Output of a DFT surrogate for known or invented materials (not calculations)

We ran ML-r²SCAN on a (100)-oriented surface of Sc$_{2}$LuYO$_{6}$ (#26) and found that its ionization potential is 5.7 eV.
We ran ML-r²SCAN on a neutral Ga vacancy in Ag3Ga2AlS6 (I-4) (Ga-rich) and found that its E$_{f}$ is 4.8 eV.
When Ge$_{2}$NbO$_{5}$B (#55) is calculated with ML-HSE06, the electronic contribution to the dielectric constant is 5.0.
When AuCu3-type TmIn$_{3}$(110) on top of cubic BaSnO$_{3}$(100), coincidence cell 2 is calculated with ML-r2SCAN+rVV10 with HSE06 band edges (remark: this method failed a lab check; 4f levels left out), the electron Schottky barrier is -0.7 eV.
We ran ML-HSE06+SOC on the GaSb$_{0.3125}$As$_{0.6875}$–Cd$_{0.0625}$Zn$_{0.9375}$Se heterointerface, pseudomorphic on In$_{0.375}$Al$_{0.625}$As(001) (remark: this method failed a lab check) and found that its E$_{v}$(GaAs$_{0.6875}$Sb$_{0.3125}$) - E$_{v}$(Zn$_{0.9375}$Cd$_{0.0625}$Se) is 1.1 eV.
We ran ML-r²SCAN on Ir$_{6}$Sr$_{4}$O$_{19}$ (#197) and found that its formation enthalpy is -1.6 eV/atom.
We ran ML-r²SCAN on Ca3Al4O9 (P21) (remark: without LO-TO splitting) and found that its highest optical phonon frequency at Γ is 898 cm^-1.
When Sb(0001) on B-ended HfB$_{2}$(0001) (aluminium diboride type) is calculated with ML-r2SCAN+rVV10 (remark: this method failed a lab check), the W$_{sep}$ is 1.4 J/m^2.
When a (110)-oriented surface of Sn$_{5}$ScCa$_{4}$ (#123) is calculated with ML-r²SCAN, the surface energy σ is 0.6 J/m^2.
We ran ML-HSE06 on Te-Se-As-Ga-Ge glass (25 at.% Se, 15 at.% As, 13 at.% Ga and 10 at.% Ge, balance Te) (remark: a learned potential made the glass) and found that its estimated bandgap energy with band tails omitted is 1.6 eV.
When hafnium zinc zirconium oxide glass (Zn/(Hf+Zn+Zr) = 0.31, Zr/(Hf+Zn+Zr) = 0.21) is calculated with ML-r2SCAN with HSE06's shift (remark: a learned potential made the glass; this method failed a lab check), the estimated Tauc band gap is 5.0 eV.
When a (100)-oriented surface of InAuNb$_{6}$ (#200) is calculated with ML-r²SCAN, the workfunction is 4.1 eV.